Formula; Symmetry; System; Method; Formation energy [eV]
orthorhombic TlFeO(CO3); No. 61; neutral missing O atom (V_O), O-rich; ML-r2SCAN+U; 3.31
rhombohedral Sc2NbRe3; No. 166; neutral missing Nb atom (V_Nb), Nb-rich; ML-r2SCAN meta-GGA; 3.63
monoclinic Y2LaO4; No. 12; neutral missing O atom (V_O), O-rich; ML-r2SCAN meta-GGA; 6.81
monoclinic Ba2SiTe4; No. 11; neutral missing Ba atom (V_Ba), Ba-rich; ML-r2SCAN meta-GGA; 5.78